Learned estimates of DFT results for real and hypothetical materials (not simulated directly).

We ran ML-r²SCAN with HSE06 band edges on ErAu on 4H-SiC(000-1) (remark: this method failed a lab check; 4f levels left out) and found that its hole barrier is 1.13 eV. When MoN on 3C-SiC(001) is calculated with ML-r²SCAN with HSE06 band edges (remark: this method failed a lab check), the hole barrier is 1.88 eV. We ran ML-r²SCAN with HSE06 band edges on TaB/GaN (0001) (remark: this method failed a lab check) and found that its hole barrier is 2.17 eV. When Yb on AlGaN2(000-1) is calculated with ML-r²SCAN with HSE06 band edges (remark: this method failed a lab check), the hole barrier is 2.46 eV. When ScRh3/3C-SiC (110) is calculated with ML-r²SCAN with HSE06 band edges (remark: this method failed a lab check), the hole barrier is 1.59 eV. When Ca2N/Ge (110) is calculated with ML-r²SCAN with HSE06 band edges (remark: this method failed a lab check), the hole barrier is 0.07 eV. When ScAl3/InP (110) is calculated with ML-r²SCAN with HSE06 band edges (remark: this method failed a lab check), the hole barrier is 1.16 eV. When Nb2AlC/Si (001) is calculated with ML-r²SCAN with HSE06 band edges (remark: this method failed a lab check), the hole barrier is 0.81 eV. We ran ML-r²SCAN with HSE06 band edges on Sm/GaN (000-1) (remark: this method failed a lab check; 4f levels left out) and found that its hole barrier is 2.72 eV. When ZrAl3/4H-SiC (000-1) is calculated with ML-r²SCAN with HSE06 band edges (remark: this method failed a lab check), the hole barrier is 1.03 eV. When YCu5/SiGe (001) is calculated with ML-r²SCAN with HSE06 band edges (remark: this method failed a lab check), the hole barrier is 0.62 eV. When VRh on N-terminated diamond(001) is calculated with ML-r²SCAN with HSE06 band edges (remark: this method failed a lab check), the hole barrier is 2.01 eV. We ran ML-r²SCAN with HSE06 band edges on Zr3In/H-terminated diamond (110) (remark: this method failed a lab check) and found that its hole barrier is 0.53 eV. When V3Ir/c-BN (001) is calculated with ML-r²SCAN with HSE06 band edges (remark: this method failed a lab check), the hole barrier is 2.55 eV. We ran ML-r²SCAN with HSE06 band edges on Pd5B2 on β-Ga2O3(100) (remark: this method failed a lab check) and found that its hole barrier is 3.71 eV. We ran ML-r²SCAN with HSE06 band edges on Mg2Au/diamond (111) (remark: this method failed a lab check) and found that its hole barrier is 1.10 eV. We ran ML-r²SCAN with HSE06 band edges on Er5Si3/Si (001), with interfacial Bi (remark: this method failed a lab check; 4f levels left out) and found that its hole barrier is 0.89 eV. We ran ML-r²SCAN with HSE06 band edges on YC2 on BAs(001) (remark: this method failed a lab check) and found that its hole barrier is 0.57 eV. When YGa2 on BeTe(001) is calculated with ML-r²SCAN with HSE06 band edges (remark: this method failed a lab check), the hole barrier is 0.91 eV. When CaAl2/GaSb (110) is calculated with ML-r²SCAN with HSE06 band edges (remark: this method failed a lab check), the hole barrier is 0.30 eV. We ran ML-r²SCAN with HSE06 band edges on ErPt2/CdZnTe2 (110) (remark: this method failed a lab check; 4f levels left out) and found that its hole barrier is 0.99 eV. When HfRu on β-Ga2O3(100) is calculated with ML-r²SCAN with HSE06 band edges (remark: this method failed a lab check), the hole barrier is 4.07 eV. We ran ML-r²SCAN with HSE06 band edges on LaNi3/InGaP2 (110) (remark: this method failed a lab check) and found that its hole barrier is 1.02 eV. When ScRh/β-Ga2O3 (100) is calculated with ML-r²SCAN with HSE06 band edges (remark: this method failed a lab check), the hole barrier is 4.15 eV. We ran ML-r²SCAN with HSE06 band edges on TiNi2Ga/Ge (001) (remark: this method failed a lab check) and found that its hole barrier is 0.21 eV. When CuS2/AlN (0001) is calculated with ML-r²SCAN with HSE06 band edges (remark: this method failed a lab check), the hole barrier is 3.41 eV. When ScCu/Ge (110) is calculated with ML-r²SCAN with HSE06 band edges (remark: this method failed a lab check), the hole barrier is 0.24 eV. We ran ML-r²SCAN with HSE06 band edges on NiBi2 on Ge(110) (remark: this method failed a lab check) and found that its hole barrier is 0.01 eV. When MoRh3/c-BN (001) is calculated with ML-r²SCAN with HSE06 band edges (remark: this method failed a lab check), the hole barrier is 2.30 eV. We ran ML-r²SCAN with HSE06 band edges on ZrRu2 on Ge(111) (remark: this method failed a lab check) and found that its hole barrier is 0.16 eV. We ran ML-r²SCAN with HSE06 band edges on NbTe2/β-Ga2O3 (100) (remark: this method failed a lab check) and found that its hole barrier is 3.42 eV. We ran ML-r²SCAN with HSE06 band edges on Gd3Si5 on ZnO(10-10) (remark: this method failed a lab check; 4f levels left out) and found that its hole barrier is 2.81 eV.